Machine-learning estimates, not calculations

{"compound": "hafnon (hafnium silicate)", "system": "(B(Si)–Mg(Hf)) defect complex", "method": "estimated HSE06 hybrid DFT", "binding energy E_b (B(Si)[-] + Mg(Hf)[2-] ⇌ (B(Si)–Mg(Hf))[3-], positive = bound) [eV]": -0.74}
{"compound": "monoclinic hafnia", "space_group": "P2_1/c", "system": "(Ca(Hf)–Cu(Hf)) defect complex", "method": "estimated HSE06 hybrid DFT", "binding energy E_b (Ca(Hf)[0] + Cu(Hf)[0] ⇌ (Ca(Hf)–Cu(Hf))[0], positive = bound) [eV]": 1.14}
{"compound": "wurtzite AlN", "space_group": "P63mc", "system": "P on Al's site next to Zr on Al's site", "method": "ML-HSE06 hybrid DFT", "binding energy E_b (neutral pair from neutral constituents, positive = bound) [eV]": 1.21}
{"compound": "α-quartz GeO2", "space_group": "P3121", "system": "Be on Ge's site next to Y on Ge's site", "method": "estimated HSE06 hybrid DFT", "binding energy E_b (Be(Ge)[2-] + Y(Ge)[-] ⇌ (Be(Ge)–Y(Ge))[3-], positive = bound) [eV]": -1.1}
{"compound": "rutile tin dioxide", "system": "(Ge(Sn)–In(Sn)) defect complex", "method": "surrogate HSE06 hybrid DFT", "binding energy E_b (Ge(Sn)[0] + In(Sn)[0] ⇌ (Ge(Sn)–In(Sn))[0], positive = bound) [eV]": 0.4}
{"compound": "InGaZnO4 (IGZO)", "space_group": "P2/m", "system": "(Ag(In)–Zn(Ga)) defect complex, ordered alloy structure", "method": "estimated HSE06 hybrid DFT", "binding energy E_b (Ag(In)[+] + Zn(Ga)[0] ⇌ (Ag(In)–Zn(Ga))[+], positive = bound) [eV]": 0.26}
{"compound": "monoclinic ZrO2", "space_group": "P21/c", "system": "Ti on Zr's site next to Ti on Zr's site", "method": "surrogate HSE06 hybrid DFT", "binding energy E_b (Fermi level in the middle of the gap, positive = bound) [eV]": 0.11}
{"compound": "monoclinic gallium(III) oxide", "system": "(Zr(Ga)–Na(i)) defect complex", "method": "ML-predicted HSE06 hybrid DFT", "binding energy E_b (Fermi level at the conduction band minimum, positive = bound) [eV]": -0.34}
{"compound": "4H-SiC", "space_group": "P63mc", "system": "Cu on C's site next to F on C's site", "method": "surrogate HSE06 hybrid DFT", "binding energy E_b (Cu(C)[0] + F(C)[+] ⇌ (Cu(C)–F(C))[+], positive = bound) [eV]": 2.56}
{"compound": "quartz (silica)", "space_group": "P3_221", "system": "(Be(Si)–O(i)) defect complex", "method": "ML-estimated HSE06 hybrid DFT", "binding energy E_b (Be(Si)[0] + O(i)[0] ⇌ (Be(Si)–O(i))[0], positive = bound) [eV]": 2.77}
{"compound": "c-indium(III) oxide", "system": "(Li(In)–Ti(In)) defect complex", "method": "ML-estimated HSE06 hybrid DFT", "binding energy E_b (neutral pair from neutral constituents, positive = bound) [eV]": 2.3}
{"compound": "α-aluminum oxide", "system": "(Mn(Al)–Ti(Al)) defect complex", "method": "ML-HSE06 hybrid DFT", "binding energy E_b (Mn(Al)[-] + Ti(Al)[-] ⇌ (Mn(Al)–Ti(Al))[2-], positive = bound) [eV]": -0.24}
{"compound": "zinc blende gallium arsenide", "system": "complex formed by a Te dopant on an As site and the vanadium interstitial", "method": "ML-HSE06 hybrid DFT", "binding energy E_b (neutral pair from neutral constituents, positive = bound) [eV]": 0.23}
{"compound": "rhombohedral LAO", "space_group": "R-3c", "system": "(Zn(La)–v(O)) defect complex", "method": "ML-predicted HSE06 hybrid DFT", "binding energy E_b (neutral pair from neutral constituents, positive = bound) [eV]": 3.92}
{"compound": "wurtzite gallium nitride", "space_group": "P6_3mc", "system": "(Cl(N)–O(N)) defect complex", "method": "ML-estimated HSE06 hybrid DFT", "binding energy E_b (Fermi level at the valence band maximum, positive = bound) [eV]": -0.82}
{"compound": "diamond (carbon)", "system": "(Al(C)–K(i)) defect complex", "method": "ML-HSE06 hybrid DFT", "binding energy E_b (Fermi level at the valence band maximum, positive = bound) [eV]": 0.76}